Properties predicted by machine learning for materials that may not exist (not simulated directly).

Ba2Ti4Zn3Sn (P-4m2) was studied in ML-r2SCAN, where its reflectivity (550 nm) equals 51.4 %.
SnAsTe2 (No. 47) was studied in ML-r2SCAN+rVV10, where its reflectivity (550 nm) equals 83.9 %.
Au3Rh3Ni4Nb12Ba2 (No. 166) was studied in ML-r2SCAN, where its reflectivity (550 nm) equals 57.0 %.
Within ML-r2SCAN, Ag5PdY6 (No. 65) is found to have a reflectivity (550 nm) of 38.7 %.
Within ML-r2SCAN, Pt2Ba2Ge (No. 15) is found to have a reflectivity (550 nm) of 48.9 %.
Within ML-r2SCAN, YSiBC (No. 129) is found to have a reflectivity (550 nm) of 40.2 %.
PrAu3Hf7 (R-3c) was studied in ML-r2SCAN, where its reflectivity (550 nm) equals 54.8 %.
Cr3Al5Nb2Ta3Ca3 (No. 122) was studied in ML-r2SCAN, where its reflectivity (550 nm) equals 52.9 %.